Estimated by a model fitted to DFT

[estimated HSE06] wurtzite GaN (space group P63mc), substitutional Li on the Ga site and the Ga interstitial on neighbouring sites: stabilization energy of the pair in Li_Ga(-2) + Ga_i(+3) → Li_Ga–Ga_i(+1) = 5.58 eV
[estimated HSE06] 4H-SiC, complex of substitutional S on the C sublattice and Sb at a Si site: binding energy for E_F pinned at mid-gap = -1.43 eV
[estimated HSE06] β-Ga2O3, Cl on O's site next to Nb on Ga's site: binding energy of the complex formed via Cl_O(+1) + Nb_Ga(0) → Cl_O–Nb_Ga(+1) = -0.03 eV
[ML-HSE06] bulk 2H-MoS2, Re_Mo substitutional defect immediately neighbouring Ca occupying one Mo site: binding energy with pair and constituents neutral = 1.51 eV
[ML-HSE06] α-Al2O3 (space group R-3c), iron at an aluminum site paired with sodium in place of one aluminum atom: fixed-charge binding energy for Fe_Al(0) + Na_Al(0) → Fe_Al–Na_Al(0) = 1.33 eV
[estimated HSE06] zinc-blende GaAs, extra Li atom between lattice sites as a nearest neighbour of the Lu_Ga substitutional defect: equilibrium binding energy at mid-gap = 0.09 eV
[estimated HSE06] zinc-blende ZnSe, vacant Se site beside substitutional Nb on the Zn sublattice: binding energy (attraction positive) for Nb_Zn(0) + v_Se(0) → Nb_Zn–v_Se(0) = 0.78 eV
[surrogate HSE06] zinc-blende InP, extra, interstitial F atom paired with a H interstitial: binding energy (positive if they attract) (F_i(-1) + H_i(+1) → F_i–H_i(0)) = 0.92 eV
[surrogate HSE06] rock-salt MgO, Sn in place of one Mg atom paired with a Li interstitial: binding energy (positive if they attract) (Sn_Mg(+2) + Li_i(+1) → Sn_Mg–Li_i(+3)) = -0.85 eV
[surrogate HSE06] α-quartz SiO2, S_O substitution next to an extra, interstitial nitrogen atom: binding energy at E_F = the valence band's top = 0.36 eV
[estimated HSE06] monoclinic HfO2, Be on Hf's site next to interstitial Cr: binding energy (positive if they attract) (Fermi level at mid-gap) = 2.63 eV
[ML-HSE06] anatase TiO2, first-neighbour pair formed by a single Nb atom replacing Ti and Hf occupying one Ti site: reaction energy gain for Hf_Ti(0) + Nb_Ti(+1) → Hf_Ti–Nb_Ti(+1) = -0.05 eV